Predictions of a model fitted to DFT:

formula; symmetry; system; theory; migration energy barrier [eV]
NiPdCu₂; P4/mmm, No. 123; interstitial Cu diffusion, path: the easiest; ML-r2SCAN on a learned potential's paths; 0.2